Estimated by a model fitted to DFT

ML-estimated DFT (r2SCAN) run on indium monophosphide [#216], silver diffusing interstitially, zinc-blende, doubly positive finished: migration barrier = 0.59 eV
ML-estimated hybrid DFT (HSE06) run on monoclinic gallium sesquioxide, complex formed by substitutional titanium on the gallium site and substitutional lutetium on the gallium site (TiGa–LuGa) finished: Eb (positive = bound) for neutral defects = 0.04 eV
ML-predicted hybrid DFT (HSE06) run on hexagonal lanthanum sesquioxide [#164], complex formed by interstitial oxygen and substitutional selenium on the oxygen site (Oᵢ–Se_O) finished: Eb (positive = bound) for neutral defects = 0.87 eV
estimated hybrid DFT (HSE06) run on theta-aluminum(III) oxide, complex formed by an interstitial nitrogen atom and substitutional tin on the aluminum site (Nᵢ–Sn_Al) (remark: shallow levels aren't counted) finished: (3+/2+) charge transition level above the VBM = 0.11 eV
ML-predicted hybrid DFT (HSE06) run on beta-Si3N4 [P63/m], vacancy of N next to interstitial Li finished: Eb (positive = bound) for V_N²⁻ + Liᵢ⁺ ⇌ (V_N-Liᵢ)⁻ = 3.2 eV
surrogate DFT (r2SCAN) run on AlN [P63mc], Cd migration by the interstitial mechanism, wurtzite, charge 0 finished: migration barrier = 0.54 eV
ML-hybrid DFT (HSE06) run on C [Fd-3m], N on C's site next to interstitial Cu finished: Eb (positive = bound) for N_C⁰ + Cuᵢ⁺ ⇌ (N_C-Cuᵢ)⁺ = 1.45 eV
estimated hybrid DFT (HSE06) run on diamond cubic elemental silicon [#227], complex formed by a substitutional zinc atom and a substitutional cobalt atom (ZnSi–CoSi) (remark: shallow levels aren't counted) finished: (+/0) charge transition level below the CBM = 1.12 eV
ML-hybrid DFT (HSE06) run on indium gallium zinc oxide [#10], complex formed by substitutional zirconium on the gallium site and substitutional tin on the gallium site (ZrGa–SnGa), ordered alloy phase finished: Eb (positive = bound) for Sn_Ga⁺ + Zr_Ga⁺ ⇌ (Sn_Ga-Zr_Ga)²⁺ = -0.27 eV
ML-predicted hybrid DFT (HSE06) run on sphalerite-type cadmium(II) telluride, complex formed by substitutional silicon on the cadmium site and substitutional chlorine on the tellurium site (SiCd–ClTe) (remark: shallow levels aren't counted) finished: (3+/+) charge transition level above the VBM = 0.7 eV
surrogate hybrid DFT (HSE06) run on disilicon dinitride oxide [#36], complex formed by substitutional strontium on the silicon site and substitutional lanthanum on the silicon site (SrSi–LaSi) (remark: shallow levels aren't counted) finished: (-/2-) charge transition level above the VBM = 2.83 eV
estimated DFT (r2SCAN) run on calcium difluoride [#225], silicon diffusing interstitially, fluorite-type, net charge +4 finished: migration barrier = 2.45 eV
surrogate hybrid DFT (HSE06) run on zircon-type ZrSiO₄, complex formed by substitutional zinc on the silicon site and substitutional aluminum on the silicon site (ZnSi–AlSi) (remark: shallow levels aren't counted) finished: (+/0) charge transition level below the CBM = 6.05 eV
ML-predicted hybrid DFT (HSE06) run on carborundum [#186], rhenium diffusing interstitially, 4H, singly positive finished: migration barrier = 2.99 eV
ML-predicted hybrid DFT (HSE06) run on monoclinic zirconium(IV) oxide [#14], complex formed by substitutional fluorine on the oxygen site and substitutional barium on the zirconium site (FO–BaZr) finished: Eb (positive = bound) for Ba_Zr⁺ + F_O⁺ ⇌ (Ba_Zr-F_O)²⁺ = 0.42 eV
ML-estimated hybrid DFT (HSE06) run on ordered Hf₀.₅Zr₀.₅O₂ [#7], complex formed by the zirconium vacancy and substitutional nitrogen on the oxygen site (VZr–NO), ordered alloy phase finished: Eb (positive = bound) for Fermi level at the host's own trapped hole's level = 3.69 eV
ML-estimated hybrid DFT (HSE06) run on bixbyite yttrium sesquioxide, complex formed by an interstitial cobalt atom and substitutional tungsten on the yttrium site (Coᵢ–W_Y) finished: Eb (positive = bound) for W_Y⁻ + Coᵢ⁰ ⇌ (W_Y-Coᵢ)⁻ = 1.24 eV
ML-predicted hybrid DFT (HSE06) run on molybdenite (moly disulfide) [#194], complex formed by an interstitial lithium atom and the sulfur vacancy (Liᵢ–V_S) (remark: shallow levels aren't counted) finished: (+/0) charge transition level above the VBM = 0.31 eV
estimated hybrid DFT (HSE06) run on zinc-blende GaAs [F-43m], As on Ga's site next to a vacancy of Ga (remark: shallow levels aren't counted) finished: (-/2-) charge transition level above the VBM = 1.19 eV
estimated hybrid DFT (HSE06) run on ZnTe [F-43m], Cl on Te's site next to La on Zn's site (remark: shallow levels aren't counted) finished: (2+/0) charge transition level above the VBM = 1.33 eV
ML-predicted hybrid DFT (HSE06) run on periclase (magnesium monoxide), complex formed by substitutional lithium on the magnesium site and substitutional germanium on the magnesium site (LiMg–GeMg) finished: Eb (positive = bound) for neutral defects = 4.23 eV
surrogate hybrid DFT (HSE06) run on α-quartz silicon(IV) oxide [#154], complex formed by substitutional potassium on the silicon site and substitutional arsenic on the silicon site (KSi–AsSi) finished: Eb (positive = bound) for As_Si⁺ + K_Si³⁻ ⇌ (As_Si-K_Si)²⁻ = 3.25 eV
surrogate hybrid DFT (HSE06) run on zinc-blende Si₀.₅Ge₀.₅ [#216], complex formed by an interstitial oxygen atom and an interstitial iron atom (Oᵢ–Feᵢ), ordered alloy phase (remark: shallow levels aren't counted) finished: (+/0) charge transition level above the VBM = 0.52 eV
surrogate hybrid DFT (HSE06) run on wurtzite gallium mononitride [#186], complex formed by an interstitial lithium atom and an interstitial beryllium atom (Liᵢ–Beᵢ) finished: Eb (positive = bound) for neutral defects = -0.13 eV
ML-hybrid DFT (HSE06) run on B4 zinc monoxide, complex formed by an interstitial vanadium atom and substitutional fluorine on the oxygen site (remark: shallow levels aren't counted) finished: (4+/3+) charge transition level above the VBM = 0.78 eV
ML-estimated hybrid DFT (HSE06) run on hafnium(IV) silicate [#141], manganese diffusing interstitially, zircon-type, net charge 0 finished: migration barrier = 0.54 eV
ML-hybrid DFT (HSE06) run on rhombohedral LaAlO3 [R-3c], Ca on Al's site next to Sc on Al's site finished: Eb (positive = bound) for Ca_Al⁻ + Sc_Al⁰ ⇌ (Ca_Al-Sc_Al)⁻ = 0 eV
ML-DFT (r2SCAN) run on AlAs [F-43m], Zr migration by the interstitial mechanism, zinc-blende, charge 0 finished: migration barrier = 1.85 eV
surrogate hybrid DFT (HSE06) run on CuAu-I ordered In₀.₅Ga₀.₅As [#115], complex formed by substitutional zinc on the indium site and substitutional sulfur on the arsenic site (ZnIn–SAs), ordered alloy phase finished: Eb (positive = bound) for Fermi energy at the conduction band edge = 0.4 eV
estimated hybrid DFT (HSE06) run on tungstenite (tungsten(IV) sulfide) [#194], complex formed by substitutional yttrium on the tungsten site and substitutional niobium on the tungsten site (YW–NbW) finished: Eb (positive = bound) for neutral defects = 0.3 eV
ML-estimated hybrid DFT (HSE06) run on ferroelectric orthorhombic hafnium(IV) oxide, complex formed by substitutional lutetium on the hafnium site and substitutional lutetium on the hafnium site (LuHf–LuHf) finished: Eb (positive = bound) for Lu_Hf⁺ + Lu_Hf⁺ ⇌ (Lu_Hf-Lu_Hf)²⁺ = 0.69 eV
ML-estimated hybrid DFT (HSE06) run on rutile GeO2 [P42/mnm], As on Ge's site next to interstitial Cu finished: Eb (positive = bound) for As_Ge⁺ + Cuᵢ²⁺ ⇌ (As_Ge-Cuᵢ)³⁺ = -0.7 eV